* orthorhombic AgPdSbS3 in P2_12_12_1, palladium interstitial (Pd_{i}): ML-HSE06 (remark: further charges may be stable) (+/0) defect level above the top of the valence band 0.53 eV
* orthorhombic MgCuP in Pnma, lithium at the copper position (Li_{Cu}): ML-r2SCAN with HSE06 band edges (remark: further charges may be stable) (+/0) defect level above the top of the valence band 0.01 eV
* BaIn2Te4 in P4/nbm, K on Ba's site: ML-r2SCAN+rVV10 with HSE06 band edges (remark: further charges may be stable) (+/0) defect level above the top of the valence band 0.02 eV
* rhombohedral Bi2Te3 (bismuth telluride) in R-3m, bromine at the tellurium position (Br_{Te}): ML-HSE06 (remark: further charges may be stable) (+/0) defect level above the top of the valence band 0.79 eV
* ZnGa4As4S in R3m, S on As's site: ML-HSE06 (remark: further charges may be stable) (+/0) defect level above the top of the valence band 1.47 eV
* monoclinic SrNd2Te4 in P2/m, magnesium at the neodymium position (Mg_{Nd}): ML-r2SCAN+rVV10 with HSE06 band edges (remark: further charges may be stable; 4f levels left out) (+/0) defect level above the top of the valence band 0.13 eV
* hexagonal SrNd4Si3O13 in P6_3, neodymium vacancy (V_{Nd}): ML-r2SCAN with HSE06 band edges (remark: further charges may be stable; 4f levels left out) (+/0) defect level above the top of the valence band 0.99 eV
* monoclinic SiSe3 in P2_1/c, zirconium at the silicon position (Zr_{Si}): ML-r2SCAN with HSE06 band edges (remark: further charges may be stable) (+/0) defect level above the top of the valence band 0.15 eV
* monoclinic ZrSnF6 in P2/c, iron at the zirconium position (Fe_{Zr}): ML-r2SCAN+rVV10 with HSE06 band edges (remark: further charges may be stable) (+/0) defect level above the top of the valence band 0.61 eV
* trigonal Mg2ZnP2 in P3m1, aluminum at the zinc position (Al_{Zn}): ML-r2SCAN with HSE06 band edges (remark: further charges may be stable) (+/0) defect level above the top of the valence band 1.64 eV
* orthorhombic BaEr2Se4 in Cmcm, chlorine at the selenium position (Cl_{Se}): ML-r2SCAN+rVV10 with HSE06 band edges (remark: further charges may be stable; 4f levels left out) (+/0) defect level above the top of the valence band 1.75 eV
* rhombohedral Ba3ZnPtO6 in R-3c, nitrogen at the oxygen position (N_{O}): ML-DD-RSH-CAM (remark: further charges may be stable) (+/0) defect level above the top of the valence band 1.56 eV
* orthorhombic P (phosphorus) in Cmce, substitutional sulfur (S_{P}): ML-r2SCAN+rVV10 with HSE06 band edges (remark: further charges may be stable) (+/0) defect level above the top of the valence band 0.06 eV
* monoclinic Ba3Al2P4 in C2/c, antisite aluminum on the phosphorus sublattice (Al_{P}): ML-DD-RSH-CAM (remark: further charges may be stable) (+/0) defect level above the top of the valence band 0.70 eV
* cubic SrO (strontium oxide) in Fm-3m, strontium interstitial (Sr_{i}): ML-r2SCAN+rVV10 with HSE06 band edges (remark: further charges may be stable) (+/0) defect level above the top of the valence band 4.76 eV
* orthorhombic Zn2Ti3O8 in Pmn2_1, sulfur at the oxygen position (S_{O}): ML-HSE06 (remark: further charges may be stable) (+/0) defect level above the top of the valence band 1.54 eV
* MoO3 in Ama2, Mo vacancy: ML-r2SCAN+rVV10 with HSE06 band edges (remark: further charges may be stable) (+/0) defect level above the top of the valence band 1.18 eV
* monoclinic AgAuO2 in P2_1/c, nitrogen at the oxygen position (N_{O}): ML-HSE06 (remark: further charges may be stable) (+/0) defect level above the top of the valence band 0.14 eV
* Ba3Sr3P2N2 in P63/mmc, P vacancy: ML-HSE06 (remark: further charges may be stable) (+/0) defect level above the top of the valence band 1.48 eV
* monoclinic Ca2SiO4 (dicalcium silicate) in P2_1/c, manganese at the calcium position (Mn_{Ca}): ML-HSE06 (remark: further charges may be stable) (+/0) defect level above the top of the valence band 1.69 eV
* tetragonal ZnGa2GeN4 in I-42m, silicon at the gallium position (Si_{Ga}): ML-HSE06 (remark: further charges may be stable) (+/0) defect level above the top of the valence band 3.02 eV
* orthorhombic BaGaF5 in P2_12_12_1, silicon at the gallium position (Si_{Ga}): ML-HSE06 (remark: further charges may be stable) (+/0) defect level above the top of the valence band 7.01 eV
* tetragonal Sr4GeP4 in P4_2/nmc, strontium interstitial (Sr_{i}): ML-DD-RSH-CAM (remark: further charges may be stable) (+/0) defect level above the top of the valence band 1.10 eV
* orthorhombic Cd2ZnSe2S in Cmc2_1, indium at the cadmium position (In_{Cd}): ML-r2SCAN+rVV10 with HSE06 band edges (remark: further charges may be stable) (+/0) defect level above the top of the valence band 2.02 eV
* tetragonal BaZn2Hf2O7 in I4/mmm, oxygen interstitial (O_{i}): ML-HSE06 (remark: further charges may be stable) (+/0) defect level above the top of the valence band 0.45 eV
* monoclinic Ga4TiO8 in C2/m, nitrogen at the oxygen position (N_{O}): ML-HSE06 (remark: further charges may be stable) (+/0) defect level above the top of the valence band 1.14 eV
* Cd2SiTe4 in I-4, Te on Si's site: ML-r2SCAN with HSE06 band edges (remark: further charges may be stable) (+/0) defect level above the top of the valence band 0.51 eV
* tetragonal MgBeTe2 in I-42d, antisite beryllium on the tellurium sublattice (Be_{Te}): ML-r2SCAN+rVV10 with HSE06 band edges (remark: further charges may be stable) (+/0) defect level above the top of the valence band 1.41 eV
* Ag3VSe4 in Pmn21, Ag on Se's site: ML-r2SCAN+rVV10 with HSE06 band edges (remark: further charges may be stable) (+/0) defect level above the top of the valence band 0.61 eV
* rhombohedral Ba3SrZn2W2O12 in R3m, bromine at the oxygen position (Br_{O}): ML-r2SCAN with HSE06 band edges (remark: further charges may be stable) (+/0) defect level above the top of the valence band 3.72 eV
* monoclinic Cs2InGaTe2Se2 in C2, magnesium at the cesium position (Mg_{Cs}): ML-HSE06 (remark: further charges may be stable) (+/0) defect level above the top of the valence band 1.79 eV
* monoclinic Li4RuTcO6 in C2, hydrogen at an interstitial site (H_{i}): ML-r2SCAN with HSE06 band edges (remark: further charges may be stable) (+/0) defect level above the top of the valence band 1.64 eV